Estimated by a model fitted to DFT

| Formula | Method | Remark | Result |
|---|---|---|---|
| Ag(111)/Mo-terminated rhombohedral MoB2-structured MoB<sub>2</sub>(0001) | surrogate r²SCAN+rVV10 | this method has passed no lab check, and failed one on pairs that react | work of interfacial separation per unit area 3 J/m^2 |
| PtGe<sub>2</sub>(010)/SnF<sub>4</sub>(001) interface | surrogate r²SCAN+rVV10 | this method failed a lab check: work of separation | interface separation energy 0.3 J/m^2 |
| Nb(110) on LiTaO3(11−20) (lithium niobate structure) | surrogate r²SCAN+rVV10 | this method failed a lab check: a work of adhesion's change between two substrates | work of interfacial separation per unit area 2.3 J/m^2 |
| tetragonal MoO<sub>2</sub>(100)/ZrC(100) interface | surrogate r²SCAN+rVV10 | - | interface separation energy 1.2 J/m^2 |
| I4/mmm TiAl3(001) on P63/mmc Mo2GaC(0001) | surrogate r²SCAN+rVV10 | - | interface separation energy 5 J/m^2 |
| NbIr(101)/Sm(0001) interface | surrogate r²SCAN+rVV10 | - | interface separation energy 3.4 J/m^2 |
| Pnma Co2Si(001) on Pm-3m NdHg(111) | surrogate r²SCAN+rVV10 | - | interface separation energy 2.8 J/m^2 |
| Cmcm ZrSi(001) on Fm-3m Cu(100) | surrogate r²SCAN+rVV10 | - | interface separation energy 3 J/m^2 |